Neural-network predictions for known or invented materials (not simulated directly):

- interface between LaPb$_3$ and ZnO (000$\bar{1}$): ML-r2SCAN with HSE06 band edges (remark: this method failed a lab check) φ$_{Bn}$ 0.26 eV
- interface between Ni$_2$Si and N-terminated diamond (111): ML-r2SCAN with HSE06 band edges (remark: this method failed a lab check) φ$_{Bn}$ 0.95 eV
- interface between CaPb$_3$ and Si (111), with segregated B: ML-r2SCAN with HSE06 band edges (remark: this method failed a lab check) φ$_{Bn}$ 0.60 eV
- NbB2 on GaN(0001): ML-r2SCAN with HSE06 band edges (remark: this method failed a lab check) φ$_{Bn}$ 1.74 eV